Within ML-HSE06, a (100) slab of F3O2Sb2 [C2/c] (from the bulk band edges) is found to have a valence band maximum below the vacuum level of 7.7 eV.
Within ML-r²SCAN+rVV10, body-centered cubic Ta(100)/hexagonal YCuO2(10-10) (remark: this method failed a lab check) is found to have an ideal work of separation of 2.3 J m-2.
Within ML-r²SCAN+rVV10, V(110) on MoSi2(101) (molybdenum disilicide structure) (remark: this method failed a lab check) is found to have an ideal work of separation of 4.8 J m-2.
Within ML-r2SCAN, B4Ge3La2Ni2 [Fmmm] is found to have an incompressibility of 133 GPa.
Within ML-PBEsol, a (11-20) slab of AlBa2Zn [R3m] is found to have a work function Φ of 2.6 eV.
Within ML-r²SCAN+rVV10, an Al3Sc(111)/ZrN(110) stack (remark: this method failed a lab check) is found to have an ideal work of separation of 2.8 J m-2.
Within ML-HSE06, a (102) slab of ordered Mg0.5Zn0.5S [I-42d] (from the bulk band edges) is found to have a valence band maximum below the vacuum level of 7.0 eV.
Pd5In3 on AlGaN2(0001) was studied in ML-r2SCAN, where its interface energy per unit area equals 1.7 J m-2.
Within ML-r2SCAN, a dilute Ru solute in Cu [Fm-3m] is found to have an impurity solution energy relative to its pure element of 1.1 eV.
A H interstitial (H_i) in O7Ta2Zn2 [Fd-3m] was studied in an ML model of the study of a defect (r²SCAN, against HSE06's band edges) (remark: further charges may be stable), where its ΔH_f of the defect at E_F = E_VBM + E_g/2 in its most favorable growth limit equals 0.0 eV.
Within ML-HSE06+SOC, the AlGaAs (Al fraction 0.75)–In0.125Al0.125Ga0.75As0.8125P0.1875 heterointerface, (110) orientation, at the in-plane lattice constant of GaAs (remark: this method failed a lab check) is found to have a conduction-band offset (In0.125Al0.125Ga0.75As0.8125P0.1875 minus Al0.75Ga0.25As) of -0.1 eV.
Within ML-r2SCAN, a (2-1-13) slab of La6N14SrThZr6 [R-3] is found to have a surface energy per unit area of 1.0 J m-2.
Ag5AsO6 [C2/m] was studied in ML-r2SCAN, where its E_form equals -0.5 eV/atom.
Within ML-r2SCAN, BeMgTe2 [P-4m2] is found to have an electronic part of the relative permittivity at the r²SCAN level of 6.0.
Within ML-r2SCAN, Ag2K2PdTe3 [P-4m2] is found to have a rigidity modulus of 11 GPa.
Within ML-RPBE, a (116) slab of Bi2Ga [I4/mmm] is found to have an adsorption energy of COOH calculated with the RPBE functional of 0.2 eV.
Within ML-r²SCAN+rVV10, Si and Ba on each other's sites in Ba4SiP4 [P-43n] (charge: 0) is found to have a swap energy ΔE_swap for two nearby atoms of 4.6 eV.
ZrO2–BaO glass (78 mol% ZrO2, 22 mol% BaO) was studied in ML-r²SCAN+rVV10 (remark: a learned potential made the glass), where its elastic modulus equals 100 GPa.
N substituting for O (NO) in barium metasilicate [Pm-3m] (at the chemical potential limit most favorable to the defect) was studied in ML-r²SCAN with HSE06 band edges (remark: further charges may be stable), where its midgap formation energy equals 2.1 eV.
Within ML-PBEsol, Au6MgPd2 [P42/mnm] is found to have a rigidity modulus of 38 GPa.
Within ML-r2SCAN, CuMnS3Sc [P21/m] is found to have a m_e* of 1.0 m_0.
Within ML-r2SCAN, Ag3Ge3K2NaS9 [I-4] (temperature: 300) is found to have an average lattice thermal conductivity κ_L at 300 K without isotope scattering (Boltzmann transport equation, r2SCAN) of 0.4 W/m·K.
amorphous Al oxynitride with 88% N was studied in ML-r²SCAN+rVV10 (remark: a learned potential made the glass), where its density (d) equals 3.1 g/cc.
One bismuth and one scandium atom with their lattice sites swapped in Bi3ScTe6 [R-3] (charge: 0) was studied in ML-r²SCAN+rVV10, where its swap energy ΔE_swap for two nearby atoms equals 0.2 eV.